Q: What does ML-HSE06 + spin-orbit coupling give for In0.1875Al0.625Ga0.1875P/Al0.1875Ga0.8125As on AlAs0.9375P0.0625(001) (remark: this method failed a lab check)?
A: The electron barrier from the first layer into the second is 0.19 eV.

Task: estimate the ML-HSE06 + spin-orbit coupling result for ZnTe/InAs0.0625P0.9375 on GaP(001) (remark: this method failed a lab check).
Answer: electron barrier from the first layer into the second -0.57 eV

Q: What does ML-HSE06 + spin-orbit coupling give for Hg0.4375Cd0.5625S/CdSe on GaAs(001) (remark: this method failed a lab check)?
A: The electron barrier from the first layer into the second is 0.47 eV.

Q: What does ML-HSE06 + spin-orbit coupling give for the junction between AlSb0.125As0.875 and Ge0.125Si0.875 on Ge(110) (remark: this method failed a lab check)?
A: The electron barrier from the first layer into the second is -0.29 eV.

Q: What does ML-HSE06 + spin-orbit coupling give for Al0.125Ga0.875P/GaAs0.1875P0.8125 on Al0.9375Ga0.0625P(110) (remark: this method failed a lab check)?
A: The electron barrier from the first layer into the second is 0.04 eV.

Q: What does ML-HSE06 + spin-orbit coupling give for the junction between GaP and ZnTe0.5Se0.5 on MgS(001) (remark: this method failed a lab check)?
A: The electron barrier from the first layer into the second is 0.33 eV.

Task: estimate the ML-HSE06 + spin-orbit coupling result for AlAs0.4375Sb0.5625/In0.125Al0.875P on In0.0625Al0.9375As(001) (remark: this method failed a lab check).
Answer: electron barrier from the first layer into the second -0.28 eV

Q: What does ML-HSE06 + spin-orbit coupling give for the junction between Ga0.5625In0.4375Sb and AlAs on GaAs(001) (remark: this method failed a lab check)?
A: The electron barrier from the first layer into the second is 0.20 eV.

Q: What does ML-HSE06 + spin-orbit coupling give for the junction between MgSe0.0625S0.9375 and AlSb on InP(110) (remark: this method failed a lab check)?
A: The electron barrier from the first layer into the second is 0.03 eV.

Task: estimate the ML-HSE06 + spin-orbit coupling result for the junction between InAs and Al0.9375In0.0625Sb on InP(110) (remark: this method failed a lab check).
Answer: electron barrier from the first layer into the second 0.83 eV

Q: What does ML-HSE06 + spin-orbit coupling give for In0.125Ga0.875As/In0.5Al0.5P on GaAs0.9375P0.0625(001) (remark: this method failed a lab check)?
A: The electron barrier from the first layer into the second is 0.27 eV.

Q: What does ML-HSE06 + spin-orbit coupling give for the junction between AlSb0.5As0.5 and In0.9375Ga0.0625As0.125P0.875 on InAs0.3125P0.6875(110) (remark: this method failed a lab check)?
A: The electron barrier from the first layer into the second is -0.80 eV.